Estimates for ideal, clean interfaces

We ran ML-estimated r2SCAN+rVV10 on a film of V2B3 (111) on LaRh (010) and found that its work of separation is 2.38 J/m².
We ran ML-estimated r2SCAN+rVV10 on P42/mmc PtS(100) on R3m InSe(0001) and found that its work of separation is 0.65 J/m².
When a film of Pd3S (110) on Sm2O2S (01-11) is calculated with ML-estimated r2SCAN+rVV10 (remark: this method failed a lab check: work of separation), the work of separation is 1.23 J/m².
We ran ML-estimated r2SCAN+rVV10 on a film of Ta2C (0001) on TaB (111) and found that its work of separation is 5.91 J/m².
When a film of Ir (100) on V2B3 (010) is calculated with ML-estimated r2SCAN+rVV10, the work of separation is 6.09 J/m².
We ran ML-estimated r2SCAN+rVV10 on a film of KBr (100) on BaZrO3 (110) and found that its work of separation is 0.42 J/m².
We ran ML-estimated r2SCAN+rVV10 on a film of TaSb2 (10-1) on LaZn (100) and found that its work of separation is 2.36 J/m².
We ran ML-estimated r2SCAN+rVV10 on a film of Ni2Si (100) on Bi2Ru2O7 (100) and found that its work of separation is 2.24 J/m².
We ran ML-estimated r2SCAN+rVV10 on a film of Ca3SnO (100) on Sc2Si2O7 (010) and found that its work of separation is 1.44 J/m².
We ran ML-estimated r2SCAN+rVV10 on a film of NbSi2 (0001) on YNi2 (111) and found that its work of separation is 3.63 J/m².
When a film of TiN (100) on Cu2CdSiS4 (010) is calculated with ML-estimated r2SCAN+rVV10 (remark: this method failed a lab check: work of separation), the work of separation is 0.73 J/m².
When a CuAu (101) coating on ZrSi (210) is calculated with ML-estimated r2SCAN+rVV10 (remark: this method has passed no lab check, and failed one on pairs that react), the work of separation is 2.8 J/m².
We ran ML-estimated r2SCAN+rVV10 on a film of PaAs2 (001) on Ca2ZnN2 (001) (remark: this method failed a lab check: work of separation) and found that its work of separation is 0.63 J/m².
When a film of LiNbO2 (0001) on YN (100) is calculated with ML-estimated r2SCAN+rVV10, the work of separation is 0.88 J/m².
When a film of Ti (10-11) on BaMoO4 (001) is calculated with ML-estimated r2SCAN+rVV10 (remark: this method failed a lab check: work of separation), the work of separation is 2.47 J/m².
When a Hf (0001) coating on OsO2 (101) is calculated with ML-estimated r2SCAN+rVV10 (remark: this method has passed no lab check, and failed one on pairs that react), the work of separation is 5.51 J/m².
We ran ML-estimated r2SCAN+rVV10 on a film of AuSn (0001) on TaB2 (10-11) and found that its work of separation is 2.09 J/m².
We ran ML-estimated r2SCAN+rVV10 on I4/m Nb5Te4(100) on P213 CoSi(110) and found that its work of separation is 0.88 J/m².
When Pnma ScAlO3(001) on Cmcm TlI(010) is calculated with ML-estimated r2SCAN+rVV10, the work of separation is 0.52 J/m².
When a film of Hf2Si (211) on LaH2 (111) is calculated with ML-estimated r2SCAN+rVV10, the work of separation is 2.03 J/m².
We ran ML-estimated r2SCAN+rVV10 on a Bi (0001) coating on baddeleyite-structured HfO2 (−111) (remark: this method failed a lab check: a work of adhesion's change between two substrates) and found that its work of separation is 0.41 J/m².
We ran ML-estimated r2SCAN+rVV10 on Hf(0001) on BaF2(111) (fluorite structure) (remark: this method failed a lab check: a work of adhesion's change between two substrates) and found that its work of separation is 0.84 J/m².
When P63/mmc Os(0001) on Cmcm FeAl6(111) is calculated with ML-estimated r2SCAN+rVV10, the work of separation is 4.4 J/m².
When a film of PdSi (111) on TiSb2 (101) is calculated with ML-estimated r2SCAN+rVV10, the work of separation is 1.83 J/m².